A fitted model's guesses for materials that may not exist (not calculations):

## 1L-BiOI supported on Re(10-10)
ML-r2SCAN+rVV10 results
unrelaxed interfacial cleavage energy: 0.81 J m-2

## monolayer GaS on Ti2CCl2
ML-r2SCAN+rVV10 results
unrelaxed interfacial cleavage energy: 0.23 J m-2

## 1L-WS2 supported on As(01-12)
ML-r2SCAN+rVV10 results
unrelaxed interfacial cleavage energy: 0.36 J m-2

## 1L-MoTe2 supported on In(001)
ML-r2SCAN+rVV10 results
unrelaxed interfacial cleavage energy: 0.41 J m-2

## 1L-arsenene supported on Pt3Sn(111)
ML-r2SCAN+rVV10 results
unrelaxed interfacial cleavage energy: 1.51 J m-2

## 1L-MoS2 supported on Tl(0001)
ML-r2SCAN+rVV10 results
unrelaxed interfacial cleavage energy: 0.50 J m-2

## monolayer ZrNCl on Co(0001)
ML-r2SCAN+rVV10 results
unrelaxed interfacial cleavage energy: 0.34 J m-2

## monolayer MoSi2N4 on ZrN(100)
ML-r2SCAN+rVV10 results
unrelaxed interfacial cleavage energy: 0.74 J m-2